{"formula": "AgLuW2O8", "sg": "P3m1", "xc": "ML-DFT-r2SCAN", "remark": "without LO-TO splitting", "highest-frequency Γ mode without LO–TO splitting [cm^-1]": 940}
{"formula": "InCuBi2O6", "sg": "#12", "xc": "ML-DFT-r2SCAN", "remark": "without LO-TO splitting", "highest-frequency Γ mode without LO–TO splitting [cm^-1]": 610}
{"formula": "TiO4C", "sg": "#14", "xc": "ML-r2SCAN+rVV10", "remark": "without LO-TO splitting", "highest-frequency Γ mode without LO–TO splitting [cm^-1]": 1702}
{"formula": "BaHgTeS", "sg": "P21/c", "xc": "ML-DFT-r2SCAN", "remark": "without LO-TO splitting", "highest-frequency Γ mode without LO–TO splitting [cm^-1]": 301}
{"formula": "Rh4Cu2Mg2Ba3", "sg": "#164", "xc": "ML-DFT-r2SCAN", "remark": "without LO-TO splitting", "highest-frequency Γ mode without LO–TO splitting [cm^-1]": 270}
{"formula": "Ga2AgLiS4", "sg": "#157", "xc": "ML-HSE06+D3", "remark": "without LO-TO splitting", "highest-frequency Γ mode without LO–TO splitting [cm^-1]": 484}
{"formula": "Ti4As2O13", "sg": "#15", "xc": "ML-r2SCANh", "remark": "without LO-TO splitting", "highest-frequency Γ mode without LO–TO splitting [cm^-1]": 946}
{"formula": "Os2Fe3Mn3O6", "sg": "#136", "xc": "ML-DFT-r2SCAN", "remark": "without LO-TO splitting", "highest-frequency Γ mode without LO–TO splitting [cm^-1]": 633}
{"formula": "BiSbO4", "sg": "Cmcm", "xc": "ML-DFT-HSE06", "remark": "without LO-TO splitting", "highest-frequency Γ mode without LO–TO splitting [cm^-1]": 786}
{"formula": "C22H32N4O4", "sg": "#2", "xc": "ML-DFT-r2SCAN", "remark": "without LO-TO splitting", "highest-frequency Γ mode without LO–TO splitting [cm^-1]": 3198}
{"formula": "Bi3NiTi5", "sg": "#193", "xc": "ML-DFT-r2SCAN", "remark": "without LO-TO splitting", "highest-frequency Γ mode without LO–TO splitting [cm^-1]": 283}
{"formula": "Ca18Th3Zn4GeO29", "sg": "P-1", "xc": "ML-r2SCANh", "remark": "without LO-TO splitting", "highest-frequency Γ mode without LO–TO splitting [cm^-1]": 623}
{"formula": "TcSr3K5SbO11", "sg": "#146", "xc": "ML-DFT-r2SCAN", "remark": "without LO-TO splitting", "highest-frequency Γ mode without LO–TO splitting [cm^-1]": 662}
{"formula": "VB2O4", "sg": "#15", "xc": "ML-r2SCAN+U", "remark": "without LO-TO splitting", "highest-frequency Γ mode without LO–TO splitting [cm^-1]": 1111}
{"formula": "Sr10HfSn4O20", "sg": "C2/c", "xc": "ML-DFT-r2SCAN", "remark": "without LO-TO splitting", "highest-frequency Γ mode without LO–TO splitting [cm^-1]": 725}
{"formula": "Co3B7O13Br", "sg": "#22", "xc": "ML-r2SCAN+U", "remark": "without LO-TO splitting", "highest-frequency Γ mode without LO–TO splitting [cm^-1]": 1267}
{"formula": "KCuCl3", "sg": "P21/c", "xc": "ML-r2SCAN+rVV10", "remark": "without LO-TO splitting", "highest-frequency Γ mode without LO–TO splitting [cm^-1]": 323}
{"formula": "NiLiPO4", "sg": "#33", "xc": "ML-DFT-r2SCAN", "remark": "without LO-TO splitting", "highest-frequency Γ mode without LO–TO splitting [cm^-1]": 1129}
{"formula": "LiLa2TaO6", "sg": "P1", "xc": "ML-DFT-r2SCAN", "remark": "without LO-TO splitting", "highest-frequency Γ mode without LO–TO splitting [cm^-1]": 767}
{"formula": "MnSnFeO3", "sg": "#156", "xc": "ML-DFT-HSE06", "remark": "without LO-TO splitting", "highest-frequency Γ mode without LO–TO splitting [cm^-1]": 597}
{"formula": "Ti3CaSr2O9", "sg": "#4", "xc": "ML-DFT-r2SCAN", "remark": "without LO-TO splitting", "highest-frequency Γ mode without LO–TO splitting [cm^-1]": 845}
{"formula": "BaGaO2Br", "sg": "Cmcm", "xc": "ML-DFT-r2SCAN", "remark": "without LO-TO splitting", "highest-frequency Γ mode without LO–TO splitting [cm^-1]": 708}
{"formula": "AlRa2SbO6", "sg": "#164", "xc": "ML-PBE0", "remark": "without LO-TO splitting", "highest-frequency Γ mode without LO–TO splitting [cm^-1]": 728}
{"formula": "Mo4Y3LaO14", "sg": "#2", "xc": "ML-r2SCAN+U", "remark": "without LO-TO splitting", "highest-frequency Γ mode without LO–TO splitting [cm^-1]": 722}
{"formula": "Sr3LaMg4Pt4", "sg": "F-43m", "xc": "ML-r2SCAN+rVV10", "remark": "without LO-TO splitting", "highest-frequency Γ mode without LO–TO splitting [cm^-1]": 248}
{"formula": "MoBaO2F4", "sg": "#1", "xc": "ML-DFT-r2SCAN", "remark": "without LO-TO splitting", "highest-frequency Γ mode without LO–TO splitting [cm^-1]": 997}
{"formula": "AlGaSeS", "sg": "#186", "xc": "ML-DFT-r2SCAN", "remark": "without LO-TO splitting", "highest-frequency Γ mode without LO–TO splitting [cm^-1]": 459}
{"formula": "Ni3Cu2Zn7Sr6", "sg": "#69", "xc": "ML-DFT-r2SCAN", "remark": "without LO-TO splitting", "highest-frequency Γ mode without LO–TO splitting [cm^-1]": 228}
{"formula": "Au3Fe3AlSc9O24", "sg": "#13", "xc": "ML-HSEsol", "remark": "without LO-TO splitting", "highest-frequency Γ mode without LO–TO splitting [cm^-1]": 764}
{"formula": "SrCaP2", "sg": "P-62m", "xc": "ML-DFT-r2SCAN", "remark": "without LO-TO splitting", "highest-frequency Γ mode without LO–TO splitting [cm^-1]": 431}
{"formula": "Bi4In2ZnBe2O12", "sg": "#227", "xc": "ML-r2SCAN+U", "remark": "without LO-TO splitting", "highest-frequency Γ mode without LO–TO splitting [cm^-1]": 784}
{"formula": "Sn2Al2Sr2O9", "sg": "#60", "xc": "ML-DFT-r2SCAN", "remark": "without LO-TO splitting", "highest-frequency Γ mode without LO–TO splitting [cm^-1]": 863}